Estimated by a model fitted to DFT

At the surrogate r2SCAN+rVV10 level, platinum manganese (110) on top of zinc germanium phosphide (110) (remark: this method failed a lab check: work of separation) shows a work of separation of 2.1 J/m².

According to surrogate r2SCAN+rVV10, niobium(100) on top of dihafnium silicide (001) has a work of separation of 4.8 J/m².

At the surrogate r2SCAN+rVV10 level, Fd-3m Bi2Ir2O7(110) on P21/c La2SiO5(100) (remark: this method failed a lab check: work of separation) shows a work of separation of 1.1 J/m².

At the surrogate r2SCAN+rVV10 level, Ni3Sn4(001) on top of cadmium telluride (100) (remark: this method failed a lab check: work of separation) shows a work of separation of 0.7 J/m².

According to surrogate r2SCAN+rVV10, Pnma ZrPtGe(100) on R-3m MoB2(10-14) has a work of separation of 3.4 J/m².

At the surrogate r2SCAN+rVV10 level, cadmium(0001) on top of indium(101) shows a work of separation of 0.9 J/m².

At the surrogate r2SCAN+rVV10 level, lead(100) on top of tetragonal hafnium oxide (001) (remark: this method failed a lab check: work of separation) shows a work of separation of 0.5 J/m².

At the surrogate r2SCAN+rVV10 level, tin(101) on top of praseodymium(0001) shows a work of separation of 2.3 J/m².